# ML estimates for known or invented materials

[ML-r2SCAN] Ca2NCo3Ga4 [#57]: stiffness coefficient c33 = 156 GPa
[ML-r2SCAN] Ca3Pt2Se2O11 [P4bm]: stiffness coefficient c33 = 121 GPa
[ML-r2SCAN+rVV10] C6H16Ag2Br4N2 [#14]: stiffness coefficient c33 = 28 GPa
[ML-r2SCAN+rVV10] SbGe2Te3 [#71]: stiffness coefficient c33 = 88 GPa
[ML-r2SCAN] La2Rh3In5 [#72]: stiffness coefficient c33 = 126 GPa
[ML-r2SCAN] YCo10Al2 [#166]: stiffness coefficient c33 = 286 GPa
[ML-r2SCAN and HSE06] gadolinium pyrogermanate (Gd2Ge2O7) [#92]: stiffness coefficient c33 = 255 GPa
[ML-r2SCAN] Ca3Rh4Ga4 [#71]: stiffness coefficient c33 = 144 GPa
[ML-r2SCAN] Ta3NbMo10W6 [#5]: stiffness coefficient c33 = 444 GPa
[ML-r2SCAN] LiPrSe2 [#166]: stiffness coefficient c33 = 65 GPa
[ML-r2SCAN+rVV10] YOI [P4/nmm]: stiffness coefficient c33 = 20 GPa
[ML-r2SCAN+rVV10] HfPF [R-3m]: stiffness coefficient c33 = 131 GPa
[ML-r2SCAN] BaMg(MnO3)2 [#167]: stiffness coefficient c33 = 175 GPa
[ML-r2SCAN] Ca6Mg6TlAg3Pd7 [P21/m]: stiffness coefficient c33 = 88 GPa
[ML-r2SCAN+rVV10] Y6AlAs5 [#12]: stiffness coefficient c33 = 128 GPa
[ML-r2SCAN] Fe4Cu2Pd4Au [Pm]: stiffness coefficient c33 = 245 GPa